Neural-network predictions for known or invented materials:

[ML-r²SCAN] Sc2WO6 (P21/c): formation energy = -3.19 eV/atom
[ML-r²SCAN+rVV10 with HSE06 band edges] monoclinic tungsten trioxide-type WO3(−101) covered by Ir(111): electron barrier = 0.08 eV
[ML-r²SCAN] O6PoRb2Tl2 (C2/m): hole mass = 2.75 m_e
[ML-r²SCAN] Al (Fm-3m), dilute Zr solute: heat of solution from its element = -1.31 eV